Estimated by a model fitted to DFT

1. cubic Nb₃Sn(100)/monoclinic TaSb₂(001) interface: ML-r²SCAN+rVV10 separation work 3.41 J m-2